compound & space group & case & theory & result \\
\hline
Sr$_{8}$Ti$_{3}$Mn$_{4}$SnO$_{24}$ & Cmcm & for T = 300 K & ML-r2SCAN+U & median lifetime (heat carriers) 2.9 ps \\
ErPd2Mg & P63/mmc & - & ML-DFT-r2SCAN & daylight through a 10 nm film 46 % \\
ZnCo$_{4}$In$_{3}$ & Immm & - & ML-DFT-r2SCAN & formation energy with spin-orbit coupling 0.2 eV/atom \\
Ba3CoTaO7 & Pm & - & ML-r2SCAN+U & net moment 0.00 μB per atom \\
Cs$_{2}$IrFCl$_{5}$ & I4mm & - & ML-r2SCAN+rVV10 shifted to the HSE06 gap & refractive index at 589 nm (across c) 1.8 \\
Nb$_{2}$TlC & R-3m & - & ML-DFT-r2SCAN & bulk over shear modulus 2.1 \\
Pd$_{2}$FeGa & C2/m & - & ML-DFT-r2SCAN & absorption of a small sphere in water (700 to 1350 nm) 5.3 μm²/μm³ \\
ordered BeTe$_{0.75}$S$_{0.25}$ & P-4m2 & - & ML-DFT-r2SCAN & hole polaron binding 24 meV \\